Approximate values: calculated results with some random noise added.

System: N on O's site next to N on O's site in Si2N2O (Cmc21); functional: approximate HSE06 hybrid DFT; pairing energy for neutral defects (positive if bound): 0.9 eV.
Result for the yttrium–yttrium complex (YGe–YGe) in hexagonal germanium dioxide, approximate HSE06 hybrid DFT level, metastable transition level ε(-/0) measured down from the CBM: 2.37 eV.
Question: For Si on Ga's site next to interstitial F in InGaZnO4 (P2/m, an ordered alloy) (remark: Si_Ga–F_i(0) can rearrange into a lower defect; Si_Ga–F_i can rearrange into a lower defect; F_i can rearrange into a lower defect), what is the pairing energy for Si_{Ga}⁺ + Fᵢ⁻ ⇌ (Si_{Ga}–Fᵢ)⁰ (positive if bound) in approximate r2SCAN meta-GGA? Answer: about 0.65 eV.
Method: approximate HSE06 hybrid DFT; property: segregation energy E_seg from the GaAs interior; structure: substitutional Mn on the Al or Ga site at the Al₀.₂₅Ga₀.₇₅As/GaAs(001) heterointerface (areal density 1.56 × 10¹⁴ cm⁻²); value: 0.1 eV.
[approximate r2SCAN meta-GGA] The three-dimensional migration energy for migration of the platinum interstitial in LiTaO₃ (lithium tantalate) (R3c, rhombohedral, q=+2) is about 1.2 eV.
Here the band offset CBM(Ga₂O₃) − CBM(InGaP₂) for a monoclinic gallium oxide (100)/InGaP₂(100) [zincblende (110)] heterostructure is given by approximate r²SCAN+rVV10 with HSE06 band edges as 0.6 eV.
